This document contains no calculations or measurements, only machine-learned estimates of what each named method would give. Some random noise has been added.

Property: pair binding energy (energy of the isolated neutral defects minus that of the neutral pair); system: Sc occupying one Ga site immediately neighbouring Pt at an interstitial site in GaSb (F-43m); ML-estimated HSE06 value: about 2.02 eV.
For one N atom in place of a host C atom paired with an interstitial Mn atom at nearest-neighbour distance in 4H-SiC, the pair binding strength (energy by which the neutral pair lies below its separate neutral constituents) expected from ML-estimated HSE06 is about 1.1 eV.
Evaluating the pair binding energy (energy of the isolated neutral defects minus that of the neutral pair) for an extra C atom between lattice sites adjacent to a single Ca atom replacing Ga in GaSb (F-43m) with ML-estimated HSE06 gives 1.30 eV.
ML-estimated HSE06 | substitutional Mn on the Ga site in the first coordination shell of Re at a site normally held by Ga in Ga2O3 (C2/m) | neutral-pair binding energy (positive when the pair is more stable than its separate neutral parts) | -0.28 eV
For substitutional Bi on the Hf site with a single Mo atom replacing Hf as its nearest neighbour in HfO2 (Pca21), the ML-estimated HSE06 defect-pair binding energy (all species neutral, positive for attraction) is 5.5 eV.
If you need the pair dissociation energy (energy needed to split the neutral pair into isolated neutral defects) for a defect pair in rutile SnO2 with a vacant O site next to the Co_Sn substitutional defect, ML-estimated HSE06 gives about 2.2 eV.
Entry for SiO2 containing Se on the O sublattice and one O atom in an interstitial position as nearest neighbours: ML-estimated HSE06 neutral complex binding energy = about 1.38 eV.
With exchange and correlation described by ML-estimated HSE06, the pair stabilization energy (energy saved by combining two neutral defects into a neutral complex) for the Sc-on-In substitution with one Nb atom in place of a host Ga atom as its nearest neighbour in In0.5Ga0.5As, with In and Ga in alternate (001) planes (the real alloy is mostly random) is about 0.7 eV.
For the binding energy (separated minus paired, all defects neutral) of interstitial B immediately neighbouring a single vanadium interstitial in wurtzite AlN, ML-estimated HSE06 yields 0.62 eV.
Within ML-estimated HSE06, the defect binding energy (pair and separate parts all uncharged, positive means bound) for the first-neighbour pair formed by Hf substituting for Ga and a single Pd interstitial in GaN comes to 1.2 eV.
Within the ML-estimated HSE06 approximation, the defect-pair binding energy (all species neutral, positive for attraction) for the first-neighbour pair formed by F occupying one S site and vanadium at an interstitial site in bulk 2H-MoS2 takes the value 1.48 eV.
Modelling Sc on the Si sublattice immediately neighbouring a vacancy left by a missing Si atom in β-Si3N4 with ML-estimated HSE06, one finds that the binding energy (cost of moving the two defects far apart, all species neutral) is 3.3 eV.
We report the ML-estimated HSE06 binding energy (drop in energy from two distant neutral defects to one neutral pair) for a single Ag atom replacing La and an extra Cr atom between lattice sites in adjacent positions in the La2O3 (P-3m1) lattice as 5.7 eV.
Q: What is the ML-estimated HSE06 defect-pair binding energy for Pd substituting for Zn directly beside substitutional P on the S site in ZnS (remark: all defects neutral)? A: 3.6 eV.
With the ML-estimated HSE06 functional, the pair dissociation energy (energy needed to split the neutral pair into isolated neutral defects) for Mg occupying one Cu site adjacent to the Au interstitial in Cu2O works out to 1.72 eV.
Here the pair binding energy (energy of the isolated neutral defects minus that of the neutral pair) for Si occupying one Te site immediately neighbouring one Mn atom in place of a host Cd atom in CdTe (F-43m) is given by ML-estimated HSE06 as 1.9 eV.
Checked the ML-estimated HSE06 neutral complex binding energy for a single Pd atom replacing Si and an interstitial Na atom in adjacent positions in the 4H-SiC lattice and got 3.4 eV.
At the ML-estimated HSE06 level, the binding energy (neutral pair relative to its separate neutral parts, positive if bound) for Pd on the B sublattice immediately neighbouring the B interstitial in cubic BN is 2.4 eV.
